Estimated by a model fitted to DFT

Crystal; Symmetry; System; Theory; Remark; Result
α-quartz SiO2; -; interstitially diffusing Cr in the +3 charge state; ML-r2SCAN; -; activation energy for migration 0.55 eV
theta-Al2O3; -; Mn interstitial in the first coordination shell of C at a site normally held by Al; ML-predicted HSE06; shallow levels aren't counted; (+4/+3) level measured from the valence band maximum 0.99 eV
monoclinic ZrO2; -; complex of beryllium replacing a zirconium atom and lithium substituting for zirconium; surrogate HSE06; shallow levels aren't counted; transition level above valence band (-3/-5) 2.43 eV
4H-SiC; -; substitutional Ti on the C sublattice beside Sc in place of one Si atom; ML-estimated HSE06; shallow levels aren't counted; location of ε(+2/+1) above the valence band edge 0.2 eV
polar orthorhombic HfO2; Pca21; In on Hf's site next to La on Hf's site; ML-estimated HSE06; shallow levels aren't counted; position of the 0/-2 level above the VBM 1.19 eV
diamond cubic Si; Fd-3m; Re at a Si site paired with a K interstitial; ML-estimated HSE06; -; binding energy (Fermi level at mid-gap) -0.05 eV
diamond-cubic Ge; -; Sn_Ge-K_i complex; surrogate HSE06; -; complex binding energy with E_F at mid-gap 0.06 eV
beta-Ga2O3; -; 1NN complex of a single Be interstitial with Si at a site normally held by Ga; estimated HSE06; -; energy released by the reaction Si_Ga(+1) + Be_i(0) → Si_Ga–Be_i(+1) 0.06 eV